Estimates from a network trained on simulations (not simulated directly)

With ML-r²SCAN with HSE06 band edges, we obtain for a Co dopant on a Ga site in SrGa<sub>2</sub>Ge<sub>2</sub>O<sub>8</sub> (P2<sub>1</sub>/c, no. 14) (remark: further charges may be stable) a charge-state transition level (0/−1) referenced to the VBM of 3.64 eV.
Calculations on a Sm dopant on a Pd site in PdGeO<sub>4</sub> (C2/m, no. 12) with ML-r²SCAN+rVV10 with HSE06 band edges (remark: further charges may be stable; 4f levels left out) yield a charge-state transition level (0/−1) referenced to the VBM of 1.42 eV.